Surrogate-model predictions

surrogate HSE06 run on rock-salt MgO, Be on Mg's site next to Li on Mg's site finished: energy released by the reaction Be_Mg(+1) + Li_Mg(-1) → Be_Mg–Li_Mg(0) = 0.77 eV
ML-estimated HSE06 run on β-Ga2O3, Nb-on-Ga substitution as a nearest neighbour of substitutional Mg on the Ga site finished: binding energy for all-neutral constituents = 3.33 eV